1. ScAl2Cu3O6 [P-1]: ML-DFT (r2SCAN) net magnetization 0.00 μB per atom